non-crystalline Se38Si28Ga20As14 by an ML model of a learned potential -> mass per unit volume 4.07 g/cm3
IrGa/Si(001) stack, with B segregated at the interface by ML-r2SCAN with HSE06 band edges (remark: this method failed a lab check) -> barrier height Φ_Bn 0.74 eV
Cs2TeBr6 in P3m1, no. 156 by ML-r2SCAN+rVV10 -> m_h 1.95 mₑ
Na3BAs2 in C2/c, no. 15, selenium-on-arsenic substitution (Se_As) by ML-HSE06 (remark: further charges may be stable) -> (1+/0) thermodynamic transition level above the valence band edge 1.46 eV